Al0.0625Ga0.9375As/Hg0.5Zn0.5S on GaAs(001)
functional: ML-HSE06 + SOC
remark: this method failed a lab check
conduction band offset E$_{c}$(Hg$_{0.5}$Zn$_{0.5}$S) − E$_{c}$(Al$_{0.0625}$Ga$_{0.9375}$As): -0.78 eV

AlSb/Al0.4375Ga0.5625As0.5Sb0.5 on InP(001)
functional: ML-HSE06 + SOC
remark: this method failed a lab check
conduction band offset E$_{c}$(Al$_{0.4375}$Ga$_{0.5625}$As$_{0.5}$Sb$_{0.5}$) − E$_{c}$(AlSb): 0.05 eV